# A fitted model's guesses for known or invented materials

Rb2La2Si2Te11Mo2Se [P-1]; ML-r²SCAN+rVV10; effective mass of holes 2.15 m0
Y2Sr3O6 [Pbam]; ML-DFT-r2SCAN; effective mass of holes 2.74 m0
HgPSeTe2 [P-1]; ML-r²SCAN+rVV10; effective mass of holes 0.67 m0
TiNaKO3 [C2/c]; ML-DFT-r2SCAN; effective mass of holes 2.87 m0
VCsO2F2 [P21/m]; ML-DFT-r2SCAN; effective mass of holes 5.1 m0
C13H18N8 [P-1]; ML-r²SCAN+rVV10; effective mass of holes 9.4 m0
C5H2F4N2 [P21/c]; ML-r²SCAN+rVV10; effective mass of holes 7.7 m0
Bi2TiO5 [Cmcm]; ML-DFT-r2SCAN; effective mass of holes 1.00 m0